# ML estimates for real and hypothetical materials (not first-principles results)

Formula  Symmetry  Case  Method  Remark  Result
hexagonal cesium antimonide  P6₃/mmc  -  ML-r2SCAN+rVV10 and r2SCAN  -  highest polar LO phonon frequency 120 cm-1
monoclinic ordered Ba₀.₅Sr₀.₂₅Ca₀.₂₅Te  P2/m  silver dopant on a barium site  ML-r2SCAN+rVV10 with HSE06 band edges  further charges may be stable  donor level (1+/0) below Ec 2.1 eV
monoclinic Sr₃GePd  C2/m  -  ML-DFT-r2SCAN  -  plasmonic figure of merit −ε′/ε″ at 633 nm 0.1
tetragonal Ti₅V₃  P4/mmm  -  ML-DFT-r2SCAN  probably metallic, and in good metals electrons carry most of the heat  theoretical minimum κL 1.0 W/m·K
cubic Ti₃AuMo₂C  Fd3̄m  -  ML-DFT-r2SCAN  -  longitudinal speed of sound 6.2 km s⁻¹
hexagonal LaVGe₃  P6₃/mmc  -  ML-DFT-r2SCAN  -  ε2^inter(0.5 eV) 15
orthorhombic Pd₂Ge  Cmc2₁  -  ML-DFT-r2SCAN  -  vm 2.2 km s⁻¹
ThCo2Si2  I4/mmm  -  ML-DFT-r2SCAN  -  elastic stiffness C11 276 GPa
La3Mn2AlCo3Au5  C2/m  -  ML-DFT-r2SCAN  -  reflectivity at 633 nm 57 %
monoclinic Sr₃O₂(SO₄)  P2₁/c  -  ML-DFT-r2SCAN  -  combined IR intensity of all vibrational modes 5571 km/mol
Sr8Ca8Ni2Pd3Pt3  P4mm  -  ML-DFT-r2SCAN  -  figure of merit ρ0λ 47 ×10⁻¹⁶ Ω m²
hexagonal ZrNb₂AlC₂  P6₃/mmc  neutral carbon-site vacancy  ML-DFT-PBEsol  -  total magnetic moment change ΔM upon vacancy formation 0.00 Bohr magnetons